Surrogate-model predictions

compound & space group & case & theory & remark & result \\
\hline
SiC & P63mc & Ni migration by the interstitial mechanism, 4H, charge +2 & ML-estimated DFT (r2SCAN) & - & migration barrier 2.26 eV \\
monoclinic HfO2 & P21/c & N on O's site next to a vacancy of O & estimated hybrid DFT (HSE06) & - & complex binding energy for Fermi level at the conduction band minimum (positive if bound) -0.22 eV \\
HfZrO4 & Pc & La on Hf's site next to a vacancy of Zr, an ordered alloy & estimated hybrid DFT (HSE06) & shallow levels aren't counted & (3-/2-) level relative to the valence band maximum 1.91 eV \\
hexagonal GaN & - & Sr–Y defect pair (Sr_Ga–Y_Ga) & ML-hybrid DFT (HSE06) & - & complex binding energy for neutral pair from neutral constituents (positive if bound) 0.01 eV \\
α-quartz SiO₂ & P3₂21 & Ca–P defect pair (Ca_Si–P_Si) & estimated hybrid DFT (HSE06) & - & complex binding energy for neutral pair from neutral constituents (positive if bound) 5.99 eV \\
alpha-Al₂O₃ & - & In–Nb defect pair (In_Al–Nb_Al) & ML-predicted hybrid DFT (HSE06) & - & complex binding energy for (In_Al–Nb_Al)⁰ formed from In_Al⁰ + Nb_Al⁰ (positive if bound) 0.21 eV \\
ordered zincblende In₀.₅Ga₀.₅As & - & Beᵢ migration, neutral charge state & estimated DFT (r2SCAN) & - & migration barrier 0.83 eV \\
β-Ga2O3 & C2/m & vacancy of Ga next to interstitial O & ML-estimated hybrid DFT (HSE06) & - & complex binding energy for neutral pair from neutral constituents (positive if bound) 2.35 eV \\
monoclinic ZrO₂ & P2₁/c & In–H defect pair (In_Zr–Hᵢ) & ML-hybrid DFT (HSE06) & - & complex binding energy for (In_Zr–Hᵢ)²⁻ formed from In_Zr¹⁻ + Hᵢ¹⁻ (positive if bound) -0.08 eV \\
hexagonal BN & - & C on N's site next to Zn on B's site & surrogate hybrid DFT (HSE06) & shallow levels aren't counted & (0/1+) level relative to the valence band maximum 0.72 eV \\
Si-I & - & Sb–Se defect pair (Sb_Si–Se_Si) & ML-estimated hybrid DFT (HSE06) & shallow levels aren't counted & (1+/2+) level's depth below the conduction band minimum 1.12 eV \\
wurtzite AlN & P63mc & C on Al's site next to a vacancy of N & ML-predicted hybrid DFT (HSE06) & shallow levels aren't counted & (1-/0) level relative to the valence band maximum 4.34 eV \\